According to ML-HSE, Y_Cd in Cd4Te3S in Pmn2_1, #31 (remark: further charges may be stable) has a (+1/0) CTL above the VBM of 1.6 eV. At the ML-r²SCAN with HSE06 band edges level, O_i in magnesium aluminum oxide MgAl2O4 in P2_1/c, #14 (remark: further charges may be stable) shows a (+1/0) CTL above the VBM of 1.0 eV. At the ML-DD-RSH-CAM level, O_i in C6H5O3N in P2_1, #4 (remark: further charges may be stable) shows a (+1/0) CTL above the VBM of 1.7 eV. According to ML-HSE, interstitial Zn in ZnMoSe4·H2Se in P-1 (remark: further charges may be stable) has a (+1/0) CTL above the VBM of 1.1 eV. According to ML-HSE, Mn_Ge in TlGeSe3 in P3_1, #144 (remark: further charges may be stable) has a (+1/0) CTL above the VBM of 0.1 eV. According to ML-HSE, Cl_O in KC3O4N3 in C2/m, #12 (remark: further charges may be stable) has a (+1/0) CTL above the VBM of 0.4 eV. At the ML-r²SCAN+rVV10 with HSE06 band edges level, Sn_Br in α-BeBr2 (remark: further charges may be stable) shows a (+1/0) CTL above the VBM of 2.1 eV. At the ML-DD-RSH-CAM level, V_O in Br6WO12 in R-3, #148 (remark: further charges may be stable) shows a (+1/0) CTL above the VBM of 2.1 eV. At the ML-DD-RSH-CAM level, Al_Ca in olivine-type Ca2SiSe4 (remark: further charges may be stable) shows a (+1/0) CTL above the VBM of 3.2 eV. According to ML-r²SCAN with HSE06 band edges, Ag_As in magnesium arsenide MgAs2 in I4_122, #98 (remark: further charges may be stable) has a (+1/0) CTL above the VBM of 0.5 eV. According to ML-r²SCAN with HSE06 band edges, F_S in SrTeS2 in C2/c, #15 (remark: further charges may be stable) has a (+1/0) CTL above the VBM of 0.7 eV. At the ML-r²SCAN with HSE06 band edges level, S_i in Zn3As2S8 in P2_1/c, #14 (remark: further charges may be stable) shows a (+1/0) CTL above the VBM of 0.6 eV. According to ML-HSE, Nd_Cd in silver cadmium oxide Ag2CdO4 in I4_1/a, #88 (remark: further charges may be stable; 4f levels left out) has a (+1/0) CTL above the VBM of 2.0 eV. At the ML-r²SCAN with HSE06 band edges level, In_W in orthorhombic W3In2O12 (remark: further charges may be stable) shows a (+1/0) CTL above the VBM of 2.3 eV. At the ML-HSE level, H_i in lead hafnium titanium oxide Pb2HfTiO6 in R3m, #160 (remark: further charges may be stable) shows a (+1/0) CTL above the VBM of 3.2 eV. At the ML-r²SCAN with HSE06 band edges level, Mg_Li in lithium tantalum oxide Li3TaO4 in C2/c, #15 (remark: further charges may be stable) shows a (+1/0) CTL above the VBM of 5.0 eV.